| Crystal | Symmetry | Case | Method | Remark | Result |
|---|---|---|---|---|---|
| Cs2BeTiS4 | Fddd | cesium-site vacancy (V_Cs), in the growth regime where the defect forms most readily | ML-r2SCAN+rVV10 with HSE06 band edges | further charges may be stable | formation energy ΔE_f with the Fermi level at the center of the bandgap 0.50 eV |
| AgP15 | P-1 | arsenic substituting for phosphorus (As_P) | an ML model of the study of a defect (r2SCAN+rVV10, against HSE06's band edges) | further charges may be stable | E_f(defect) at E_F = (E_V + E_C)/2 for the most favorable chemical potentials -0.09 eV |
| LiCd3GaS5 | P1 | Cd vacancy, in the growth that favours it most | ML-r2SCAN with HSE06 band edges | further charges may be stable | formation energy ΔE_f with the Fermi level at the center of the bandgap 1.83 eV |
| Ba2MnGaS5 | Amm2 | sulfur-site vacancy (V_S), in the growth regime where the defect forms most readily | ML-r2SCAN+rVV10 with HSE06 band edges | further charges may be stable | formation energy ΔE_f with the Fermi level at the center of the bandgap 0.66 eV |
| CuBe2GaTe4 | I-4 | zinc substituting for gallium (Zn_Ga) | an ML model of the study of a defect (r2SCAN, against HSE06's band edges) | further charges may be stable | E_f(defect) at E_F = (E_V + E_C)/2 for the most favorable chemical potentials -0.27 eV |
| ordered BeSiAs0.5P1.5 | C2 | aluminum substituting for beryllium (Al_Be), in the growth regime where the defect forms most readily | ML-r2SCAN with HSE06 band edges | further charges may be stable | formation energy ΔE_f with the Fermi level at the center of the bandgap 0.29 eV |
| SiO2 | Pm-3m | aluminum substituting for silicon (Al_Si) | an ML model of the study of a defect (r2SCAN, against HSE06's band edges) | further charges may be stable | E_f(defect) at E_F = (E_V + E_C)/2 for the most favorable chemical potentials 0.47 eV |
| Ba3Ca3Sb2N2 | P63/mmc | K on Ba's site, in the growth that favours it most | ML-r2SCAN+rVV10 with HSE06 band edges | further charges may be stable | formation energy ΔE_f with the Fermi level at the center of the bandgap 0.28 eV |
| Zn2TiO4 | P4322 | scandium substituting for zinc (Sc_Zn), in the growth regime where the defect forms most readily | ML-r2SCAN with HSE06 band edges | further charges may be stable | formation energy ΔE_f with the Fermi level at the center of the bandgap -0.79 eV |
| Y4GaN5 | Pmn21 | hydrogen at an interstitial site (H_i), in the growth regime where the defect forms most readily | ML-r2SCAN with HSE06 band edges | further charges may be stable | formation energy ΔE_f with the Fermi level at the center of the bandgap -0.02 eV |
| double perovskite Sr2CaWO6 | P21/c | fluorine substituting for oxygen (F_O), in the growth regime where the defect forms most readily | ML-r2SCAN with HSE06 band edges | further charges may be stable | formation energy ΔE_f with the Fermi level at the center of the bandgap -0.74 eV |
| ordered CuGaSe0.5S1.5 | C2 | fluorine substituting for sulfur (F_S), in the growth regime where the defect forms most readily | ML-r2SCAN with HSE06 band edges | further charges may be stable | formation energy ΔE_f with the Fermi level at the center of the bandgap 1.52 eV |
| Li4CaSn2Ge2Te7 | C2/m | arsenic substituting for tellurium (As_Te), in the growth regime where the defect forms most readily | ML-r2SCAN with HSE06 band edges | further charges may be stable | formation energy ΔE_f with the Fermi level at the center of the bandgap 0.11 eV |
| Sn2Ta2O7 | P2/c | nitrogen substituting for oxygen (N_O) | an ML model of the study of a defect (r2SCAN+rVV10, against HSE06's band edges, with one trapped carrier's self-interaction removed) | further charges may be stable | E_f(defect) at E_F = (E_V + E_C)/2 for the most favorable chemical potentials 1.62 eV |
| BiVO4 | I41/amd | interstitial bismuth (Bi_i), in the growth regime where the defect forms most readily | ML-r2SCAN with HSE06 band edges | further charges may be stable | formation energy ΔE_f with the Fermi level at the center of the bandgap 0.99 eV |
| ordered BeTe0.75S0.25 | P-4m2 | interstitial tellurium (Te_i), in the growth regime where the defect forms most readily | ML-r2SCAN with HSE06 band edges | further charges may be stable | formation energy ΔE_f with the Fermi level at the center of the bandgap 3.53 eV |
| Zn3O2(CO3) | P21 | oxygen-site vacancy (V_O), in the growth regime where the defect forms most readily | ML-r2SCAN with HSE06 band edges | further charges may be stable | formation energy ΔE_f with the Fermi level at the center of the bandgap 0.98 eV |
| RbGaSe3 | P21/c | gallium-site vacancy (V_Ga) | an ML model of the study of a defect (r2SCAN, against HSE06's band edges) | further charges may be stable | E_f(defect) at E_F = (E_V + E_C)/2 for the most favorable chemical potentials 0.93 eV |
| La2Se3 | C2/m | La on Se's site, in the growth that favours it most | ML-r2SCAN+rVV10 with HSE06 band edges | further charges may be stable | formation energy ΔE_f with the Fermi level at the center of the bandgap 1.37 eV |
| Sr2CuGaO3S | P4/nmm | magnesium substituting for gallium (Mg_Ga), in the growth regime where the defect forms most readily | ML-r2SCAN with HSE06 band edges | further charges may be stable | formation energy ΔE_f with the Fermi level at the center of the bandgap -0.36 eV |
| Ba(BF4)2 | C2/m | La on Ba's site, in the growth that favours it most | ML-r2SCAN with HSE06 band edges | further charges may be stable | formation energy ΔE_f with the Fermi level at the center of the bandgap -0.91 eV |
| ordered Mg0.25Zn0.75Se | P-43m | nitrogen substituting for selenium (N_Se) | an ML model of the study of a defect (r2SCAN, against HSE06's band edges) | further charges may be stable | E_f(defect) at E_F = (E_V + E_C)/2 for the most favorable chemical potentials 1.68 eV |
| AgCd2AlTe4 | Pmn21 | indium substituting for cadmium (In_Cd), in the growth regime where the defect forms most readily | ML-r2SCAN with HSE06 band edges | further charges may be stable | formation energy ΔE_f with the Fermi level at the center of the bandgap 0.35 eV |
| monoclinic ZnWO4 | - | chlorine substituting for oxygen (Cl_O), in the growth regime where the defect forms most readily | ML-r2SCAN with HSE06 band edges | further charges may be stable | formation energy ΔE_f with the Fermi level at the center of the bandgap 0.92 eV |